Estimated by a model fitted to DFT

{"formula": "MgO", "case": "Cl-H pair (Cl_O–H_i)", "xc": "estimated HSE06", "remark": "shallow levels aren't counted", "(+2/0) thermodynamic transition level above the valence band edge [eV]": 4.4}
{"formula": "monoclinic ZrO2", "sg": "P21/c", "case": "C on O's site next to interstitial Na", "xc": "ML-predicted HSE06", "remark": "shallow levels aren't counted", "(+4/-1) thermodynamic transition level above the valence band edge [eV]": 2.73}